Output of a DFT surrogate

ML-r2SCAN+rVV10 run on Y2Th3Ge5Pt4 in C2/m finished: bulk modulus K = 126 GPa
ML-HSE06 run on amorphous La59Al34Se7 oxide (remark: a learned potential made the glass) finished: predicted Eg (with band tails) = 4.98 eV
ML-r²SCAN run on TaAg3Pt13W3 in P2/m finished: bulk modulus K = 237 GPa
ML-r2SCAN+U and HSE06 run on CaMo2O4 in Cm finished: optical dielectric constant = 5.25
ML-r2SCAN+rVV10 run on Fr2K2Ga2Se3S3 in C2/m finished: hole effective mass mh* = 2.22 m₀
ML-HSE06 run on CsAlCl4 in Pnma finished: optical dielectric constant = 2.40
ML-r2SCAN+rVV10 run on Rb3LiCl4 in C2/m finished: shear modulus G = 8.0 GPa
ML-r2SCAN+U run on Gd2WO6 in C2 finished: electron band mass = 5.9 m₀
ML-r²SCAN run on Cu12MgZn12In4Au16(110) slab in I-43m finished: γ_surf = 0.96 J/m2
ML-r2SCAN+rVV10 with HSE06 band edges run on ZnSiAs2 in I-42d, As-site vacancy, in the growth environment that most promotes this defect (remark: further charges may be stable) finished: formation energy with the Fermi level at midgap = 2.25 eV
ML-r²SCAN run on LiAg3O4 in P-1, neutral Ag-site vacancy, Ag-rich finished: formation enthalpy = 1.78 eV
ML-r²SCAN run on amorphous Ti0.62Ba0.38O1.62 (remark: a learned potential made the glass) finished: zero-frequency dielectric constant = 18.1
ML-r²SCAN run on Sc5CrSb2 in I4/mcm, (310) surface finished: γ_surf = 1.08 J/m2
ML-r2SCAN+rVV10 run on amorphous SiTiOx (Si:Ti = 86:14) (remark: a learned potential made the glass) finished: ρ = 2.33 g/cm3
ML-r²SCAN run on ZrWB2 in Cmce finished: plasma frequency = 3.26 eV
ML-r²SCAN run on a-SiO2/a-HfO2 heterostructure with a ternary oxide interlayer of 50 cation% Ca and 50 cation% U (remark: a learned potential made the glass; this method failed a lab check; the HfO2 is largely crystalline) finished: Vt shift = -0.382 V